A fitted model's guesses for known or invented materials (not simulated directly)

an ML model of a dielectric-dependent hybrid with spin–orbit coupling predicts that a β-AlIn$_{0.25}$Ga$_{0.75}$O$_{3}$/β-Al$_{1.5}$In$_{0.5}$O$_{3}$ heterostructure (substrate: β-In$_{0.25}$Ga$_{1.75}$O$_{3}$(010)) (remark: this method failed a lab check) has a CBM of β-Al$_{1.5}$In$_{0.5}$O$_{3}$ relative to β-AlIn$_{0.25}$Ga$_{0.75}$O$_{3}$ of 0.22 eV. an ML model of a dielectric-dependent hybrid with spin–orbit coupling predicts that a Ca$_{0.5}$Pb$_{0.5}$TiO$_{3}$/NaTaO$_{3}$ heterostructure (substrate: SrTiO$_{3}$(001)) (remark: this method failed a lab check) has a CBM of NaTaO$_{3}$ relative to Ca$_{0.5}$Pb$_{0.5}$TiO$_{3}$ of 0.44 eV. an ML model of a dielectric-dependent hybrid with spin–orbit coupling gives β-Al1.5Ga0.5O3/β-Al0.5In0.25Ga1.25O3 on β-AlGaO3(001) (remark: this method failed a lab check) a CBM of β-Al$_{0.5}$In$_{0.25}$Ga$_{1.25}$O$_{3}$ relative to β-Al$_{1.5}$Ga$_{0.5}$O$_{3}$ of -1.23 eV. an ML model of a dielectric-dependent hybrid with spin–orbit coupling predicts that a β-Al$_{0.25}$Ga$_{1.75}$O$_{3}$/β-In$_{0.5}$Ga$_{1.5}$O$_{3}$ heterostructure (substrate: β-Ga$_{2}$O$_{3}$(010)) (remark: this method failed a lab check) has a CBM of β-In$_{0.5}$Ga$_{1.5}$O$_{3}$ relative to β-Al$_{0.25}$Ga$_{1.75}$O$_{3}$ of -0.75 eV. an ML model of a dielectric-dependent hybrid with spin–orbit coupling predicts that a β-In$_{0.5}$Ga$_{1.5}$O$_{3}$/β-Al$_{0.25}$Ga$_{1.75}$O$_{3}$ heterostructure (substrate: β-Al$_{0.75}$In$_{0.25}$GaO$_{3}$(−201)) (remark: this method failed a lab check) has a CBM of β-Al$_{0.25}$Ga$_{1.75}$O$_{3}$ relative to β-In$_{0.5}$Ga$_{1.5}$O$_{3}$ of 0.32 eV. an ML model of a dielectric-dependent hybrid with spin–orbit coupling predicts that a Ba$_{0.5}$Pb$_{0.5}$HfO$_{3}$/Ba$_{0.5}$Pb$_{0.5}$Hf$_{0.5}$Ti$_{0.5}$O$_{3}$ heterostructure (substrate: BaSnO$_{3}$(001)) (remark: this method failed a lab check) has a CBM of Ba$_{0.5}$Pb$_{0.5}$Hf$_{0.5}$Ti$_{0.5}$O$_{3}$ relative to Ba$_{0.5}$Pb$_{0.5}$HfO$_{3}$ of -0.73 eV. an ML model of a dielectric-dependent hybrid with spin–orbit coupling gives a CaHfO$_{3}$/Sr$_{0.5}$Ca$_{0.5}$Hf$_{0.25}$Sn$_{0.75}$O$_{3}$ heterostructure (substrate: LaScO$_{3}$(001)) (remark: this method failed a lab check) a CBM of Sr$_{0.5}$Ca$_{0.5}$Hf$_{0.25}$Sn$_{0.75}$O$_{3}$ relative to CaHfO$_{3}$ of -1.58 eV. an ML model of a dielectric-dependent hybrid with spin–orbit coupling gives β-Al1.5Ga0.5O3/β-Al1.5In0.5O3 on β-Al0.75In0.25GaO3(−201) (remark: this method failed a lab check) a CBM of β-Al$_{1.5}$In$_{0.5}$O$_{3}$ relative to β-Al$_{1.5}$Ga$_{0.5}$O$_{3}$ of -0.19 eV. an ML model of a dielectric-dependent hybrid with spin–orbit coupling gives an AgNbO$_{3}$/CaSn$_{0.5}$Ge$_{0.5}$O$_{3}$ heterostructure (substrate: KNbO$_{3}$(001)) (remark: this method failed a lab check) a CBM of CaSn$_{0.5}$Ge$_{0.5}$O$_{3}$ relative to AgNbO$_{3}$ of 0.75 eV. an ML model of a dielectric-dependent hybrid with spin–orbit coupling gives SrSn0.75Ge0.25O3/SrSnO3 on K0.5Ag0.5Ta0.75Sb0.25O3(001) (remark: this method failed a lab check) a CBM of SrSnO$_{3}$ relative to SrSn$_{0.75}$Ge$_{0.25}$O$_{3}$ of 0.29 eV. an ML model of a dielectric-dependent hybrid with spin–orbit coupling predicts that a PbZrO$_{3}$/LaLuO$_{3}$ heterostructure (substrate: BaTiO$_{3}$(001)) (remark: this method failed a lab check) has a CBM of LaLuO$_{3}$ relative to PbZrO$_{3}$ of 3.20 eV. an ML model of a dielectric-dependent hybrid with spin–orbit coupling predicts that a BaHf$_{0.5}$Sn$_{0.5}$O$_{3}$/SrTiO$_{3}$ heterostructure (substrate: SrHfO$_{3}$(001)) (remark: this method failed a lab check) has a CBM of SrTiO$_{3}$ relative to BaHf$_{0.5}$Sn$_{0.5}$O$_{3}$ of -2.64 eV. an ML model of a dielectric-dependent hybrid with spin–orbit coupling gives β-Al1.5In0.25Ga0.25O3/β-AlIn0.5Ga0.5O3 on β-Al0.25In0.25Ga1.5O3(−201) (remark: this method failed a lab check) a CBM of β-AlIn$_{0.5}$Ga$_{0.5}$O$_{3}$ relative to β-Al$_{1.5}$In$_{0.25}$Ga$_{0.25}$O$_{3}$ of -0.62 eV. an ML model of a dielectric-dependent hybrid with spin–orbit coupling gives CaSn0.75Ge0.25O3/LaAl0.5In0.5O3 on SrTiO3(001) (remark: this method failed a lab check) a CBM of LaAl$_{0.5}$In$_{0.5}$O$_{3}$ relative to CaSn$_{0.75}$Ge$_{0.25}$O$_{3}$ of 2.09 eV. an ML model of a dielectric-dependent hybrid with spin–orbit coupling predicts that an Y$_{0.5}$Bi$_{0.5}$GaO$_{3}$/NaSbO$_{3}$ heterostructure (substrate: LSAT(001)) (remark: this method failed a lab check) has a CBM of NaSbO$_{3}$ relative to Y$_{0.5}$Bi$_{0.5}$GaO$_{3}$ of -2.45 eV. an ML model of a dielectric-dependent hybrid with spin–orbit coupling predicts that a β-Al$_{1.5}$Ga$_{0.5}$O$_{3}$/β-Al$_{1.5}$In$_{0.5}$O$_{3}$ heterostructure (substrate: β-Al$_{1.25}$In$_{0.25}$Ga$_{0.5}$O$_{3}$(−201)) (remark: this method failed a lab check) has a CBM of β-Al$_{1.5}$In$_{0.5}$O$_{3}$ relative to β-Al$_{1.5}$Ga$_{0.5}$O$_{3}$ of -0.27 eV. an ML model of a dielectric-dependent hybrid with spin–orbit coupling predicts that a La$_{0.5}$Bi$_{0.5}$Al$_{0.75}$Sc$_{0.25}$O$_{3}$/NaTa$_{0.75}$Nb$_{0.25}$O$_{3}$ heterostructure (substrate: SrSnO$_{3}$(001)) (remark: this method failed a lab check) has a CBM of NaTa$_{0.75}$Nb$_{0.25}$O$_{3}$ relative to La$_{0.5}$Bi$_{0.5}$Al$_{0.75}$Sc$_{0.25}$O$_{3}$ of -0.60 eV. an ML model of a dielectric-dependent hybrid with spin–orbit coupling gives NaTa0.5Sb0.5O3/BiAlO3 on KTaO3(001) (remark: this method failed a lab check) a CBM of BiAlO$_{3}$ relative to NaTa$_{0.5}$Sb$_{0.5}$O$_{3}$ of -1.13 eV. an ML model of a dielectric-dependent hybrid with spin–orbit coupling predicts that a NaTa$_{0.75}$Sb$_{0.25}$O$_{3}$/NaNbO$_{3}$ heterostructure (substrate: SrTiO$_{3}$(001)) (remark: this method failed a lab check) has a CBM of NaNbO$_{3}$ relative to NaTa$_{0.75}$Sb$_{0.25}$O$_{3}$ of -0.93 eV. an ML model of a dielectric-dependent hybrid with spin–orbit coupling gives a β-Al$_{1.5}$In$_{0.5}$O$_{3}$/β-Al$_{1.5}$Ga$_{0.5}$O$_{3}$ heterostructure (substrate: β-In$_{0.75}$Ga$_{1.25}$O$_{3}$(010)) (remark: this method failed a lab check) a CBM of β-Al$_{1.5}$Ga$_{0.5}$O$_{3}$ relative to β-Al$_{1.5}$In$_{0.5}$O$_{3}$ of 0.42 eV. an ML model of a dielectric-dependent hybrid with spin–orbit coupling gives a β-Al$_{1.5}$In$_{0.25}$Ga$_{0.25}$O$_{3}$/β-Al$_{0.75}$Ga$_{1.25}$O$_{3}$ heterostructure (substrate: β-AlGaO$_{3}$(010)) (remark: this method failed a lab check) a CBM of β-Al$_{0.75}$Ga$_{1.25}$O$_{3}$ relative to β-Al$_{1.5}$In$_{0.25}$Ga$_{0.25}$O$_{3}$ of -0.14 eV. an ML model of a dielectric-dependent hybrid with spin–orbit coupling predicts that β-Al1.25In0.25Ga0.5O3/β-In0.25Ga1.75O3 on β-AlGaO3(010) (remark: this method failed a lab check) has a CBM of β-In$_{0.25}$Ga$_{1.75}$O$_{3}$ relative to β-Al$_{1.25}$In$_{0.25}$Ga$_{0.5}$O$_{3}$ of -1.03 eV. an ML model of a dielectric-dependent hybrid with spin–orbit coupling gives a La$_{0.5}$Y$_{0.5}$ScO$_{3}$/BaTiO$_{3}$ heterostructure (substrate: AgSbO$_{3}$(001)) (remark: this method failed a lab check) a CBM of BaTiO$_{3}$ relative to La$_{0.5}$Y$_{0.5}$ScO$_{3}$ of -2.91 eV. an ML model of a dielectric-dependent hybrid with spin–orbit coupling gives a β-Al$_{1.25}$In$_{0.25}$Ga$_{0.5}$O$_{3}$/β-In$_{0.5}$Ga$_{1.5}$O$_{3}$ heterostructure (substrate: β-Ga$_{2}$O$_{3}$(010)) (remark: this method failed a lab check) a CBM of β-In$_{0.5}$Ga$_{1.5}$O$_{3}$ relative to β-Al$_{1.25}$In$_{0.25}$Ga$_{0.5}$O$_{3}$ of -1.24 eV. an ML model of a dielectric-dependent hybrid with spin–orbit coupling predicts that a β-Ga$_{2}$O$_{3}$/β-Al$_{1.5}$Ga$_{0.5}$O$_{3}$ heterostructure (substrate: β-Ga$_{2}$O$_{3}$(001)) (remark: this method failed a lab check) has a CBM of β-Al$_{1.5}$Ga$_{0.5}$O$_{3}$ relative to β-Ga$_{2}$O$_{3}$ of 1.26 eV. an ML model of a dielectric-dependent hybrid with spin–orbit coupling predicts that Ba0.5Pb0.5ZrO3/Ba0.5Ca0.5HfO3 on Sr0.5Pb0.5HfO3(001) (remark: this method failed a lab check) has a CBM of Ba$_{0.5}$Ca$_{0.5}$HfO$_{3}$ relative to Ba$_{0.5}$Pb$_{0.5}$ZrO$_{3}$ of 0.88 eV. an ML model of a dielectric-dependent hybrid with spin–orbit coupling predicts that an AgTaO$_{3}$/SrHfO$_{3}$ heterostructure (substrate: Ba$_{0.5}$Pb$_{0.5}$TiO$_{3}$(001)) (remark: this method failed a lab check) has a CBM of SrHfO$_{3}$ relative to AgTaO$_{3}$ of 2.16 eV. an ML model of a dielectric-dependent hybrid with spin–orbit coupling predicts that a β-AlIn$_{0.5}$Ga$_{0.5}$O$_{3}$/β-Al$_{0.5}$Ga$_{1.5}$O$_{3}$ heterostructure (substrate: β-Al$_{1.25}$In$_{0.25}$Ga$_{0.5}$O$_{3}$(−201)) (remark: this method failed a lab check) has a CBM of β-Al$_{0.5}$Ga$_{1.5}$O$_{3}$ relative to β-AlIn$_{0.5}$Ga$_{0.5}$O$_{3}$ of 0.10 eV. an ML model of a dielectric-dependent hybrid with spin–orbit coupling gives a Ba$_{0.5}$Sr$_{0.5}$ZrO$_{3}$/SrSnO$_{3}$ heterostructure (substrate: Sr$_{0.5}$Ca$_{0.5}$Zr$_{0.75}$Ti$_{0.25}$O$_{3}$(001)) (remark: this method failed a lab check) a CBM of SrSnO$_{3}$ relative to Ba$_{0.5}$Sr$_{0.5}$ZrO$_{3}$ of -1.37 eV. an ML model of a dielectric-dependent hybrid with spin–orbit coupling predicts that a BaZr$_{0.5}$Ti$_{0.5}$O$_{3}$/KNb$_{0.25}$Sb$_{0.75}$O$_{3}$ heterostructure (substrate: SrTiO$_{3}$(001)) (remark: this method failed a lab check) has a CBM of KNb$_{0.25}$Sb$_{0.75}$O$_{3}$ relative to BaZr$_{0.5}$Ti$_{0.5}$O$_{3}$ of -1.33 eV. an ML model of a dielectric-dependent hybrid with spin–orbit coupling gives a KTa$_{0.5}$Nb$_{0.5}$O$_{3}$/NaSbO$_{3}$ heterostructure (substrate: CaHfO$_{3}$(001)) (remark: this method failed a lab check) a CBM of NaSbO$_{3}$ relative to KTa$_{0.5}$Nb$_{0.5}$O$_{3}$ of -0.93 eV. an ML model of a dielectric-dependent hybrid with spin–orbit coupling gives a BiAl0.75Sc0.25O3/Ca0.5Pb0.5SnO3 heterostructure (substrate: NaNbO3(001)) (remark: this method failed a lab check) a CBM of Ca$_{0.5}$Pb$_{0.5}$SnO$_{3}$ relative to BiAl$_{0.75}$Sc$_{0.25}$O$_{3}$ of 0.56 eV.